Rough figures, taken from calculations and perturbed at random

aluminum nitride (AlN), C-Zr pair (C_N–Zr_Al) / approximate HSE06 (remark: at or just beyond a band edge in HSE06) / trap level Et − Ev (-1/-2) 5.92 eV
ordered Hf₀.₅Zr₀.₅O₂ (space group Pc, No. 7), F-Ti pair (F_O–Ti_Hf), compositionally ordered alloy / approximate HSE06 / trap level Et − Ev (0/-1) 4.59 eV
m-hafnium dioxide, Lu-Mg pair (Lu_Hf–Mg_Hf) / approximate HSE06 (remark: the host may rearrange around Lu_Hf–Mg_Hf(-1)) / association energy for Lu_Hf (q = -1) + Mg_Hf (q = 0) -> (Lu_Hf-Mg_Hf) (q = -1) (> 0 is attractive) 0.33 eV
α-quartz germanium oxide (space group P3₁21, No. 152), Al-H pair (Al_Ge–Hᵢ) / approximate HSE06 / association energy for Al_Ge (q = -1) + Hᵢ (q = +1) -> (Al_Ge-Hᵢ) (q = 0) (> 0 is attractive) 1.74 eV
4H-silicon carbide (space group P6₃mc, No. 186), Cl-Ga pair (Cl_C–Ga_Si) / approximate HSE06 / association energy for p-type limit, EF = Ev (> 0 is attractive) 1.75 eV
gallium(III) nitride (GaN), B-C pair (B_Ga–C_Ga) / approximate HSE06 / trap level Et − Ev (+2/+1) 0.41 eV
beta-silicon nitride, P-Si pair (P_Si–Si_N) / approximate HSE06 (remark: P_Si–Si_N(-1) can rearrange into a lower defect; P_Si–Si_N(-2) can rearrange into a lower defect; P_Si–Si_N can rearrange into a lower defect) / trap level Et − Ev (-1/-2) 5.22 eV
low quartz (silicon dioxide), Hf-F pair (Hf_Si–Fᵢ) / approximate HSE06 (remark: Hf_Si–F_i(+1) can rearrange into a lower defect; the host may rearrange around Hf_Si–F_i(0); Hf_Si–F_i can rearrange into a lower defect; the host may rearrange around Hf_Si–F_i(+1)) / trap level Et − Ev (+1/0) 0.42 eV